Approximate values from a learned model for possibly hypothetical materials (not simulated directly).

| crystal | theory | remark | φ<sub>Bn</sub> [eV] |
|---|---|---|---|
| GeS monolayer supported on ZrSiS | ML-r2SCAN+rVV10 with HSE06 band edges | this method failed a lab check | 1.6 |
| WSSe monolayer (S side down) supported on ZrSiS | ML-r2SCAN+rVV10 with HSE06 band edges | this method failed a lab check | 0.9 |
| α-In<sub>2</sub>Se<sub>3</sub> monolayer (octahedral In down) supported on Cu(111) | ML-r2SCAN+rVV10 with HSE06 band edges | this method failed a lab check | -0.5 |
| WSSe monolayer (S side down) supported on Ni(111) | ML-r2SCAN+rVV10 with HSE06 band edges | this method failed a lab check | 0.7 |
| PtSe<sub>2</sub> monolayer supported on HfTe<sub>2</sub> | ML-r2SCAN+rVV10 with HSE06 band edges | this method failed a lab check | 0.8 |
| monolayer GaSe on Ir(110) | ML-r2SCAN+rVV10 with HSE06 band edges | this method failed a lab check | 1.0 |
| HfS<sub>2</sub> monolayer supported on In(101) | ML-r2SCAN+rVV10 with HSE06 band edges | this method failed a lab check | 0.2 |
| monolayer PtTe2 on V(110) | ML-r2SCAN+rVV10 with HSE06 band edges | this method failed a lab check | 1.1 |
| phosphorene monolayer supported on Cu<sub>3</sub>Au(111) | ML-r2SCAN+rVV10 with HSE06 band edges | this method failed a lab check | 0.5 |
| phosphorene monolayer supported on Ni(100) | ML-r2SCAN+rVV10 with HSE06 band edges | this method failed a lab check | 0.5 |
| monolayer HfS2 on Re(10-10) | ML-r2SCAN+rVV10 with HSE06 band edges | this method failed a lab check | 0.6 |
| MoSSe monolayer (Se side down) supported on RuAl(110) | ML-r2SCAN+rVV10 with HSE06 band edges | this method failed a lab check | 0.9 |